Properties predicted by machine learning for possibly hypothetical materials.

| Formula | Symmetry | Theory | Result |
|---|---|---|---|
| BaO2(001)/InPS4(100) | - | ML-r2SCAN+rVV10 with HSE06 band edges | conduction-band offset (film minus the substrate) 1.99 eV |
| intermetallic CaLaPd4In2 | No. 187 | ML-r2SCAN meta-GGA | bulk modulus 71 GPa |
| sodium manganese selenide Na6MnSe4 | No. 186 | ML-HSE06 hybrid DFT | sub-bandgap reflectance 0.107 |
| strontium cerium nickel sulfide SrCe2NiS2 | No. 164 | ML-r2SCAN meta-GGA | DOS at EF 0.65 per eV per atom |
| SrHfGa3Ir | Pmc21 | ML-r2SCAN meta-GGA | 650 nm reflectance 53.5 % |
| RhPd2PtGe2 | Pmc21 | ML-r2SCAN meta-GGA | E_coh with spin-orbit coupling 4.87 eV/atom |
| CrZrSbO6 | No. 102 | ML-r2SCAN+U | energy of the next same-spin conduction band above the lowest conduction band 0.08 eV |
| palladium niobium oxide PdNb2O6 | No. 162 | ML-HSE06 hybrid DFT | predicted minimum direct energy gap 3.09 eV |